A fitted model's guesses for known or invented materials (not calculations).

Sr3TiCrP2O13 in C2/c by ML-r2SCAN → bulk modulus −V(∂P/∂V) 79 GPa
ScNb2Ru3 in P4/mmm by ML-r2SCAN → bulk modulus −V(∂P/∂V) 209 GPa
Fr2KGdI6 in Fm-3m by ML-r2SCAN+rVV10 → bulk modulus −V(∂P/∂V) 14 GPa
PtZn2Ga3 in Cmmm by ML-r2SCAN → bulk modulus −V(∂P/∂V) 100 GPa
La3YAs4 in Cmmm by ML-r2SCAN+rVV10 → bulk modulus −V(∂P/∂V) 73 GPa
MgGaCu2 in P4/mmm by ML-r2SCAN → bulk modulus −V(∂P/∂V) 95 GPa
SrPt2ZnSi in P4/nmm by ML-r2SCAN → bulk modulus −V(∂P/∂V) 117 GPa
YSc3Ca4 in P4/mmm by ML-r2SCAN → bulk modulus −V(∂P/∂V) 27 GPa
Ba5HfBi2O10 in P-1 by ML-r2SCAN → bulk modulus −V(∂P/∂V) 71 GPa
Cu2ZnSiO5 in C2/m by ML-r2SCAN+U → bulk modulus −V(∂P/∂V) 90 GPa
Bi2Te2S in P2_1/m by ML-r2SCAN → bulk modulus −V(∂P/∂V) 28 GPa
ScMgAgRb in F-43m by ML-r2SCAN → bulk modulus −V(∂P/∂V) 31 GPa
Nb3GaB in R32 by ML-r2SCAN → bulk modulus −V(∂P/∂V) 193 GPa
YCoZn3 in Cc by ML-r2SCAN → bulk modulus −V(∂P/∂V) 82 GPa
Y6WO12 in R-3 by ML-r2SCAN → bulk modulus −V(∂P/∂V) 156 GPa
SrCo6Sb in P4/mmm by ML-r2SCAN → bulk modulus −V(∂P/∂V) 89 GPa
Gd3Ni in Pm-3m by ML-r2SCAN → bulk modulus −V(∂P/∂V) 49 GPa
LaRh3Ge2 in P6/mmm by ML-r2SCAN → bulk modulus −V(∂P/∂V) 162 GPa
C18S2F10 in P-1 by ML-r2SCAN → bulk modulus −V(∂P/∂V) 13 GPa
La6NiAl2 in C2/m by ML-r2SCAN → bulk modulus −V(∂P/∂V) 36 GPa
SrNi2Cr9 in I4_1/amd by ML-r2SCAN → bulk modulus −V(∂P/∂V) 80 GPa
Cu2In2Hf3Se8 in C2/m by ML-r2SCAN → bulk modulus −V(∂P/∂V) 34 GPa
TaRuIrAu in Pmmm by ML-r2SCAN → bulk modulus −V(∂P/∂V) 283 GPa
Bi2AuCrF6 in C2/m by ML-r2SCAN → bulk modulus −V(∂P/∂V) 39 GPa